Moreover, Li0.8Na0.2NbO3 has an ML-estimated elastic constant C13 of 70 GPa.